Machine-learning estimates, not calculations

Calculations on a Fe_i interstitial beside calcium at a zirconium site in HfZrO4 (Pc) (an ordered alloy) with surrogate HSE06 yield a binding energy for E_F pinned at the conduction band's bottom of -0.12 eV. Calculations on Zr substituting for Ga next to an extra, interstitial N atom in wurtzite GaN with ML-predicted HSE06 yield an energy released by the reaction Zr_Ga(+1) + N_i(-1) → Zr_Ga–N_i(0) of 1.51 eV. Calculations on the Si-on-C substitution next to H occupying one C site in C (Fd-3m) with ML-HSE06 yield a binding energy in the neutral charge state of 3.26 eV. Calculations on F substituting for O adjacent to an extra Li atom between lattice sites in ferroelectric orthorhombic HfO2 with estimated HSE06 yield a binding energy (positive if they attract) (F_O(-1) + Li_i(-2) → F_O–Li_i(-3)) of 0.93 eV. Calculations on a complex of a Ca_Al substitution and Fe on the Al site in alpha-Al2O3 with ML-HSE06 yield a binding energy associated with Ca_Al(0) + Fe_Al(+1) → Ca_Al–Fe_Al(+1) of 0.87 eV. With estimated HSE06, we obtain for Ag on the Ga site paired with a V_Ga vacancy in monoclinic Ga2O3 an association energy for Ag_Ga(0) + v_Ga(-1) → Ag_Ga–v_Ga(-1) of 1.26 eV. Calculations on a complex of a F_i interstitial and an O_i interstitial in α-quartz SiO2 (P3221) with ML-estimated HSE06 yield a binding energy (positive if they attract) (between neutral defects) of 1.91 eV. Calculations on the Co_i defect in the first coordination shell of one Sn atom in place of a host Ge atom in germanium with estimated HSE06 yield a neutral binding energy of -0.02 eV. Calculations on Te at a site normally held by N and an empty Si lattice site side by side in orthorhombic Si2N2O with estimated HSE06 yield a complex binding energy for total charge +1 of 5.85 eV. Calculations on As on O's site next to Si on Hf's site in HfSiO4 (I41/amd) with ML-HSE06 yield a binding energy of the pair in charge state -2 of 1.29 eV. With ML-predicted HSE06, we obtain for the B_C-Be_Si pair in 3C-SiC (F-43m) a neutral complex dissociation energy of 1.7 eV. Calculations on a Re_Ga substitution beside B at a Ga site in cubic GaAs with estimated HSE06 yield an energy lowering upon pairing, B_Ga(0) + Re_Ga(0) → B_Ga–Re_Ga(0) of 0.02 eV. With ML-HSE06, we obtain for a single Sr atom replacing Zr paired with a single Cu interstitial at nearest-neighbour distance in monoclinic ZrO2 (P21/c) a binding energy of the complex formed via Sr_Zr(-2) + Cu_i(-1) → Sr_Zr–Cu_i(-3) of 0.12 eV. Calculations on substitutional hafnium on the aluminum sublattice next to a cobalt atom at an interstitial site in wurtzite AlN with surrogate HSE06 yield a defect-pair binding energy for Hf_Al(0) + Co_i(0) → Hf_Al–Co_i(0) of 1.19 eV. With ML-predicted HSE06, we obtain for Sc at a site normally held by W and a single Si atom replacing W on neighbouring sites in bulk 2H-WSe2 a complex binding energy, Sc_W(0) + Si_W(0) → Sc_W–Si_W(0) of 0.62 eV. Calculations on La on Ga's site next to O on Ga's site in crystalline InGaZnO4, with Ga and Zn ordered in rows with estimated HSE06 yield an energy lowering upon pairing, La_Ga(0) + O_Ga(+1) → La_Ga–O_Ga(+1) of 0.88 eV.